Estimates, from a fitted model

The ML-estimated thermal conductivity associated with BaMg2N2 is 0.048 W/(cm K).
Datasheet — HgBi
ML-estimated thermal conductivity ........ 22.2 W/(m K)
This thesis concerns sodium gadolinium tungstate, which has an ML-estimated room-temperature thermal conductivity of 0.0267 W/(cm K).
Table 1. Selected properties of Ba4GdEr3O10. ML-estimated thermal conductivity λ: 1.25 W/(m K)
Re: ML-estimated thermal conductivity k of Tl3Pd2AsSe7
It's 0.0067 W/(cm K).